Approximate values from a learned model for materials that may not exist (not calculations)

With ML-r2SCAN, we obtain for V$_\text{N}$ (q = 0) in KGa$_{4}$C$_{2}$N$_{3}$ in Amm2 (μ_N at the N-rich limit) a defect formation energy of 3.59 eV.